Rough figures, taken from calculations and perturbed at random

TiC (space group Fm-3m), Ru migration by the vacancy mechanism, rock-salt, on Ti's site, paired with a vacancy of Ti; approximate DFT (r2SCAN) (remark: The search reached its limit of time before it had tried every likely hop, so a lower path is likelier than usual; The C atoms round a vacancy of Ti can bond to each other in many ways, of which a search meets only some); 3D migration barrier 5.43 eV
zinc blende AlAs, Zr hopping between interstitial positions, singly positive, unpaired electrons: 3; approximate hybrid DFT (HSE06) (remark: If the spin changes on the way, to 1 unpaired electrons, the barrier in r2SCAN could be as low as 1.82 eV); 3D migration barrier 2.54 eV
Sc2O3 (space group Ia-3), Ru migration by the interstitial mechanism, bixbyite, charge +2; approximate hybrid DFT (HSE06) (remark: At the highest saddle the closed shell isn't the lowest electronic state; If the spin changes on the way, to 2 unpaired electrons, the barrier in r2SCAN could be as low as 3.01 eV; If the spin changes on the way, to 2 unpaired electrons, the barrier in HSE06 could be as low as 3.08 eV); 3D migration barrier 3.67 eV
zinc blende ZnS, Cr hopping between interstitial positions, singly positive, unpaired electrons: 5; approximate DFT (r2SCAN); 3D migration barrier 0.75 eV